However they are worded, all statements below give machine-learned estimates of the named method's results, not calculations or measurements. Some random noise has been added.

Note on a complex of one vacancy and one Sn and three N on adjoining lattice sites in diamond cubic silicon (remark: all defects neutral): total cluster binding energy with ML-predicted HSE06 is 8.11 eV.
For the Mo(110)/Hf-terminated SrHfO3(101) boundary decorated with an amount of carbon equivalent to 0.89 ML (remark: not checked against measurements), the work of separation (relaxed, with the impurity staying on whichever surface gives the lower energy) at the ML-predicted r2SCAN level of theory is 0.31 J/m^2.
The ML-predicted HSE06 prediction for the E_bind (neutral pair from neutral constituents, energy cost of separating the pair) of interstitial Ni next to interstitial Ti in zinc-blende GaSb (F-43m) is 0.9 eV.
Property: capture energy (drop in energy on adding one neutral interstitial to the neutral cluster); system: a single boron interstitial bound to the vacancy-centred N2V cluster in diamond-cubic Ge; ML-predicted HSE06 value: about 4.0 eV.
Within ML-predicted HSE06, the complex binding energy (positive = bound) for neutral defects for the Pt–Fe complex (Pt_i–Fe_i) in 2H-MoS2 comes to about 0.8 eV.
ML-predicted r2SCAN puts the relaxed film-substrate work of separation for the Co(0001)/La2SiO5(100) stack with 6.7e14 hydrogen atoms per square centimetre between the layers (remark: not checked against measurements) at 0.48 J/m^2.
We consider a hydrogen atom occupying an antimony lattice site next to a molybdenum atom occupying a gallium lattice site in zinc-blende gallium(III) antimonide, for which the ML-predicted HSE06 pair binding energy (energy released on pairing) for neutral defects is about 1.46 eV.
For interstitial Cr next to interstitial vanadium in zinc-blende AlAs (F-43m), the pair binding energy (positive = bound) for neutral pair from neutral constituents at the ML-predicted HSE06 level of theory is about 2.06 eV.
Question: For the Cr(110)-on-NiGe(011) interface carrying 11.2 atoms of hydrogen per square nanometre (remark: not checked against measurements), what is the work of adhesion (energy per area to part the interface into relaxed surfaces, leaving the impurity where the energy is lower) in ML-predicted r2SCAN? Answer: about 1.7 J/m^2.
Estimated E_b (energy released on pairing) for neutral pair from neutral constituents for a bismuth–silver defect pair (Bi_Ge–Agᵢ) in tetragonal GeO₂ (ML-predicted HSE06): -0.1 eV.
The ML-predicted r2SCAN+rVV10 functional places the relaxed separation work (lower of the values for leaving the impurity on the film or on the substrate) for CuZn(110) on ZrN(001) with 9.5 atoms/nm² of carbon where the two meet (remark: this method has passed no lab check, and failed one on pairs that react) at 1.72 J/m^2.
